Machine-learning estimates, not calculations

Task: estimate the surrogate HSE06 result for As replacing an In atom next to substitutional Ga on the P sublattice in zinc-blende InP.
Answer: binding energy (positive if they attract) (As_In(+1) + Ga_P(0) → As_In–Ga_P(+1)) 1.45 eV

Q: What does surrogate HSE06 give for Y on Hf's site next to interstitial Hf in baddeleyite-type HfO2?
A: The binding energy (positive if they attract) (Fermi level at the host's own trapped hole's level) is 0.86 eV.

Q: What does estimated HSE06 give for Te at a site normally held by O paired with Li occupying one Ga site at nearest-neighbour distance in beta-Ga2O3 (C2/m)?
A: The neutral-state association energy is 3.12 eV.

Q: What does ML-HSE06 give for a complex of Mg substituting for C and the Co-on-C substitution at nearest-neighbour separation in cubic diamond (C)?
A: The binding energy (positive if they attract) (Co_C(+2) + Mg_C(+1) → Co_C–Mg_C(+3)) is 4.18 eV.

Q: What does ML-estimated HSE06 give for a complex of a B atom occupying a C site and an extra, interstitial Li atom in 4H-SiC?
A: The neutral-state association energy is 3.57 eV.

Q: What does ML-estimated HSE06 give for the Be_In-V_O complex in cubic In2O3?
A: The binding energy (positive if they attract) (Be_In(0) + v_O(+2) → Be_In–v_O(+2)) is 1.12 eV.

Q: What does surrogate HSE06 give for the nearest-neighbour pair of a single N interstitial and Ti at a site normally held by Zr in monoclinic ZrO2?
A: The binding energy of the neutral pair is 0.35 eV.

Q: What does surrogate HSE06 give for a nearest-neighbor pair of interstitial sodium and silicon substituting for arsenic in ZB GaAs?
A: The neutral complex dissociation energy is 1.73 eV.

Task: estimate the ML-predicted HSE06 result for the Y_Si-O_i pair in diamond cubic Si (Fd-3m).
Answer: binding energy for Y_Si(0) + O_i(0) → Y_Si–O_i(0) 0.68 eV

Task: estimate the estimated HSE06 result for the Cl_i defect directly beside one Be atom in place of a host Al atom in wurtzite AlN (P63mc).
Answer: binding energy for all-neutral constituents 3.95 eV

Task: estimate the ML-predicted HSE06 result for the K_Ga-O_N complex in wurtzite GaN.
Answer: neutral binding energy 3.77 eV

Q: What does ML-estimated HSE06 give for the 1NN complex of a single Re atom replacing Zr with the Al_Zr substitutional defect in Hf0.5Zr0.5O2 in hafnia's polar orthorhombic form, with Hf and Zr in alternate (001) planes?
A: The binding energy of the complex formed via Al_Zr(0) + Re_Zr(+3) → Al_Zr–Re_Zr(+3) is 0.32 eV.

Task: estimate the ML-predicted HSE06 result for a nearest-neighbor pair of a Be interstitial and a V_O vacancy in θ-Al2O3.
Answer: binding energy (positive if they attract) (v_O(-1) + Be_i(0) → v_O–Be_i(-1)) 0.8 eV

Task: estimate the surrogate HSE06 result for interstitial F as a nearest neighbour of interstitial F in wurtzite ZnO (P63mc).
Answer: binding energy (positive if they attract) (F_i(0) + F_i(+1) → F_i–F_i(+1)) 1.61 eV

Task: estimate the ML-HSE06 result for In on Si's site next to Sn on Ge's site in zinc-blende SiGe (an ordered alloy).
Answer: binding energy for E_F pinned at mid-gap -0.08 eV

Q: What does estimated HSE06 give for substitutional Mg on the Hf sublattice next to Na on the Hf site in hafnon, HfSiO4?
A: The binding energy (positive if they attract) (Fermi level at mid-gap) is -1.86 eV.

Q: What does estimated HSE06 give for Nb at a Si site paired with an O atom at an interstitial site in α-quartz SiO2?
A: The binding energy (attraction positive) for Nb_Si(-1) + O_i(-2) → Nb_Si–O_i(-3) is -0.32 eV.

Q: What does ML-predicted HSE06 give for the Sc_Y-V_Y pair in bixbyite Y2O3?
A: The defect-pair binding energy for Sc_Y(0) + v_Y(-3) → Sc_Y–v_Y(-3) is 0.14 eV.

Task: estimate the ML-estimated HSE06 result for the first-neighbour pair formed by an interstitial C atom and a single Nb atom replacing Si in beta-Si3N4 (P63/m).
Answer: binding energy (positive if they attract) (Nb_Si(0) + C_i(-2) → Nb_Si–C_i(-2)) 1.84 eV

Task: estimate the ML-estimated HSE06 result for F replacing a N atom next to a Se_N substitution in orthorhombic Si2N2O.
Answer: binding energy of the +1 complex 0.67 eV

Task: estimate the ML-HSE06 result for Si on In's site next to interstitial Cr in CuAu-type InGaAs2 (an ordered alloy).
Answer: pair binding energy for a Fermi level at the valence band's top -0.37 eV

Q: What does ML-HSE06 give for the Fe_Si substitutional defect next to Fe at a site normally held by Si in zircon, ZrSiO4?
A: The binding energy associated with Fe_Si(-1) + Fe_Si(-1) → Fe_Si–Fe_Si(-2) is -0.05 eV.

Q: What does ML-estimated HSE06 give for the first-neighbour pair formed by an empty Mg lattice site and a vacancy left by a missing Mg atom in rock-salt MgO?
A: The fixed-charge binding energy for v_Mg(-2) + v_Mg(-1) → v_Mg–v_Mg(-3) is -0.13 eV.

Task: estimate the ML-predicted HSE06 result for a Cu interstitial beside substitutional Br on the Te sublattice in zinc-blende CdTe.
Answer: pair binding energy (Br_Te(+1) + Cu_i(+1) → Br_Te–Cu_i(+2)) -0.21 eV